Estimates, from a fitted model

Columns: ML-estimated bulk modulus [gigapascals]; ML-estimated mean atomic volume [Å³]; ML-estimated formation enthalpy [eV atom⁻¹]
TlAlRh4O8 | 180, 11.55, -1.4
Sr6SeS5 | 53, 27.7, -2.4
CeSn | 58, 30.5, -0.8
Ba2AlReO6 | 170, 12.62, -2.8
Ca0.99Fe0.01CO3 | 75, 11.71, -2.5
Li2NdSb2 | 44, 24.2, -0.9
ordered BiTe0.5S0.5 | 42, 30.1, -0.25
Cd2Si | 63, 21.9, 0.02
HoGe2O2 | 90, 16.15, -2.1
VNb0.6Al1.4 | 150, 15.33, -0.33
AlGeMo | 160, 15.12, -0.31
HfNb | 130, 20.0, -0.07
Fe4Mn3Si4 | 160, 11.77, -0.35
TiMn3 | 120, 12.98, -0.23
LaMn0.87Ga0.13O3 | 140, 12.13, -3.0
FeReRuPb (P6_3/mmc) | 170, 15.64, 0.21
Pr0.85Nd0.15In3S6 | 69, 22.3, -1.2
Sr2CuTeSe6 | 40, 26.3, -1.0
Br0.1Re0.9O2 | 210, 11.74, -1.6
ZnBrF | 32, 19.86, -1.9
Sr0.3781Bi0.1194Cd3Sb1.4925Te0.01 | 45, 27.6, -0.21
SbS | 27, 25.5, -0.27
ReBiTe2Cl15 | 13, 28.5, -0.72
Fe4SiC4 | 210, 9.33, 0.02
BaPdO3 (Pnma) | 90, 14.49, -1.7
CeSi2S6 | 38, 23.1, -1.3
Ca2P | 49, 27.2, -1.1
HoRu6Ga6 | 190, 15.00, -0.43
La5Zr5O17 | 170, 14.28, -3.9
SrReH9 | 26, 9.66, -0.22
Cs1.3Na0.7MgC2O6 | 46, 13.80, -2.1
Zn0.96Fe0.04SiO3 | 140, 10.92, -2.6